# Values estimated by a neural network for materials that may not exist (not first-principles results)

Within ML-r2SCAN meta-GGA, Li$_{2}$Ca$_{2}$(CO$_{3}$)$_{3}$ (Amm2) is found to have a predicted gap slope with log volume of -1.08 eV.
Within ML-r2SCAN meta-GGA, Zn25Cd3Hg2S30 (P1) is found to have a predicted gap slope with log volume of -3.56 eV.
Ca$_{4}$MnF$_{10}$ (I4/m) was studied in ML-r2SCAN+U, where its predicted gap slope with log volume equals -1.52 eV.
CaTaON₂ (#12) was studied in ML-r2SCAN meta-GGA, where its predicted gap slope with log volume equals -0.60 eV.
Within ML-r2SCAN+U, thulium hafnate (Tm$_{2}$Hf$_{2}$O$_{7}$) (Fd$\bar{3}$m) (remark: 4f levels left out) is found to have a predicted gap slope with log volume of 2.24 eV.
Within ML-r2SCAN meta-GGA, Sr$_{4}$BeSi$_{6}$O$_{17}$ (P$\bar{1}$) is found to have a predicted gap slope with log volume of -4.37 eV.
Within ML-r2SCAN+U, CdFeP$_{4}$O$_{12}$ (C2/c) is found to have a predicted gap slope with log volume of -0.30 eV.
lanthanum trihydride (LaH$_{3}$) (P$\bar{3}$c1) was studied in ML-r2SCAN meta-GGA, where its predicted gap slope with log volume equals 1.60 eV.
Fr$_{3}$HfFe$_{2}$CoF$_{14}$ (Pmc2$_{1}$) was studied in ML-r2SCAN+U, where its predicted gap slope with log volume equals 0.52 eV.
Within ML-r2SCAN+rVV10, C$_{12}$H$_{10}$P$_{2}$BO$_{4}$ (C2/c) is found to have a predicted gap slope with log volume of 1.06 eV.
Within ML-r2SCAN+rVV10, LiAlTeSe (Cc) is found to have a predicted gap slope with log volume of 0.67 eV.
Within ML-r2SCAN meta-GGA, CaMnPF (P$\bar{1}$) is found to have a predicted gap slope with log volume of 1.17 eV.